Properties predicted by machine learning for possibly hypothetical materials (not calculations):

[ML-DFT (r2SCAN)] Mg6Pt5Ga (space group Immm): shear modulus = 44.6 GPa
[ML-DFT (PBEsol)] Sc7Ir2Te2 (space group Imm2): shear modulus = 37.9 GPa
[ML-DFT (PBEsol)] monoclinic In4NiRh5 (space group C2/m): shear modulus = 71 GPa
[ML-DFT (r2SCAN)] orthorhombic Cu2Ga6TaTiV2 (space group Pmmm): shear modulus = 83 GPa
[ML-DFT (r2SCAN)] orthorhombic Al4Mg2O18Si5 (space group Ima2): shear modulus = 48.1 GPa
[ML-r2SCAN+rVV10] orthorhombic AlAs2K2Na (space group Ibam): shear modulus = 16.7 GPa
[ML-DFT (r2SCAN)] monoclinic AtO8S2Tl (space group C2/m): shear modulus = 11.3 GPa
[ML-r2SCAN+rVV10] orthorhombic PaPtRbTe3 (space group Cmcm): shear modulus = 15.2 GPa